Machine-learning estimates, not calculations

surrogate r²SCAN+rVV10 gives Hf(0001) [P6_3/mmc] on a Ho(10-10) [P6_3/mmc] substrate a work of separation of 3.03 J/m². surrogate r²SCAN+rVV10 gives P3121 BaZnO2(01-12) on Fm-3m Li2S(110) a work of separation of 0.97 J/m².